{"formula": "interface of In0.125Al0.5625Ga0.3125N with Al0.625Ga0.375N, pseudomorphic on GaN(10−10)", "xc": "ML-HSE06 + spin-orbit coupling", "remark": "this method failed a lab check", "VBO (In0.125Al0.5625Ga0.3125N relative to Al0.625Ga0.375N) [eV]": 0.10}
{"formula": "In0.5Al0.5As/In0.75Ga0.25As0.9375P0.0625 on In0.5625Al0.4375P(001)", "xc": "ML-HSE06 + spin-orbit coupling", "remark": "this method failed a lab check", "VBO (In0.5Al0.5As relative to In0.75Ga0.25As0.9375P0.0625) [eV]": -0.34}
{"formula": "InAs/In0.5Al0.5As0.625P0.375 on InAs(001)", "xc": "ML-HSE06 + spin-orbit coupling", "remark": "this method failed a lab check", "VBO (InAs relative to In0.5Al0.5As0.625P0.375) [eV]": 0.16}
{"formula": "interface of In0.6875Al0.3125As0.5625Sb0.4375 with In0.0625Al0.75Ga0.1875Sb, pseudomorphic on GaSb(001)", "xc": "ML-HSE06 + spin-orbit coupling", "remark": "this method failed a lab check", "VBO (In0.6875Al0.3125As0.5625Sb0.4375 relative to In0.0625Al0.75Ga0.1875Sb) [eV]": -0.11}